Rough figures, taken from calculations and perturbed at random

Task: estimate the approximate HSE06 result for substitutional aluminum on the silicon sublattice next to nitrogen substituting for carbon in 3C-SiC (F-43m) (remark: Al_Si(0) may not be converged).
Answer: binding energy of the neutral pair 2.96 eV

Task: estimate the approximate HSE06 result for a N_O substitution in polar orthorhombic HfO2 (remark: the host may rearrange around N_O(+5); N_O(+5) may not be converged).
Answer: transition level above valence band (+5/+3) 1.07 eV

Q: What does approximate HSE06 give for the Ta_Hf-V_O complex in HfZrO4 (Pc) (an ordered alloy) (remark: some electrons of Ta_Hf–v_O(-5) may be the host's own; Ta_Hf–v_O(-5) may not be converged)?
A: The energy of the -3/-5 transition above the valence band top is 5.13 eV.